* Ba5Co2O12Sc2U (P1): ML-DFT-HSE06 sub-bandgap reflectance 0.12
* Ag2CaSe2 (I4_1/amd): ML-r2SCAN and r2SCAN+rVV10 sub-bandgap reflectance 0.20
* AgZnInTe3 (Cm): ML-r2SCAN and r2SCAN+rVV10 sub-bandgap reflectance 0.25
* Cl2OPt (Immm): ML-DFT-HSE06 sub-bandgap reflectance 0.19
* Ba4Fe6O13 (Iba2): ML-DFT-r2SCAN sub-bandgap reflectance 0.16
* Gd5Nb2O12 (C2): ML-r2SCAN+U and HSE06 sub-bandgap reflectance 0.13
* Cd2N3Ta (C2/c): ML-DFT-r2SCAN sub-bandgap reflectance 0.21
* Au3Ca3Cl5F10 (P-3c1): ML-r2SCAN and HSE06 sub-bandgap reflectance 0.064
* AgW(PO4)2 (C2/m): ML-r2SCAN+U and HSE06 sub-bandgap reflectance 0.08
* Sr3(AsO4)2 (R-3m): ML-DFT-r2SCAN sub-bandgap reflectance 0.08
* Tl2RuCl6 (C2/m): ML-DFT-HSE06 sub-bandgap reflectance 0.13
* Al2BaS3Te (P1): ML-DFT-HSE06 sub-bandgap reflectance 0.13